Estimated by a model fitted to DFT

ML-predicted r2SCAN+rVV10 predicts that I4/mcm W$_5$Si$_3$(101) on top of I4/mcm W$_2$B(211) has an ideal work of separation of 5.16 J m⁻².
ML-predicted r2SCAN+rVV10 gives Pa-3 PdAs$_2$(110) on top of P4/mbm Mo$_3$B$_2$(110) an ideal work of separation of 3.52 J m⁻².
ML-predicted r2SCAN+rVV10 predicts that Ibam SiSe2(100) on Fd-3m Mg2GeO4(111) has an ideal work of separation of 0.5 J m⁻².
ML-predicted r2SCAN+rVV10 predicts that P4/nmm CaHBr(001) on top of P6$_3$/mmc WS$_2$(0001) has an ideal work of separation of 0.23 J m⁻².